# Approximate values from a learned model for known or invented materials (not calculations)

compound & symmetry & theory & shear modulus G [GPa] \\
\hline
FrCsCa2NiPdN12 & F-43m & ML-DFT (r2SCAN) & 14.8 \\
Sr4Hf3Si(BO3)8 & R-3 & ML-r²SCAN+rVV10 & 55 \\
Hf5Th4Mg3Ge6B8 & P-6m2 & ML-DFT (r2SCAN) & 87 \\
titanium ruthenium iridium selenide Ti3RuIrSe8 & C2 & ML-DFT (r2SCAN) & 42.6 \\
Ba3MgIr2O9 & Cmm2 & ML-DFT (r2SCAN) & 61 \\
sodium calcium mercury oxide NaCaHg2O4 & I4/mmm & ML-DFT (r2SCAN) & 27.4 \\
indium platinum bromide In3PtBr4 & Pnma & ML-r²SCAN+rVV10 & 9.9 \\
sodium orthotantalate (Na3TaO4) & Pc & ML-DFT (r2SCAN) & 34.8 \\